Estimated by a model fitted to DFT

According to estimated r2SCAN+rVV10, P63/mmc Zn(0001) on P21212 Pd7Se4(010) has a W_sep of 2.19 J m⁻².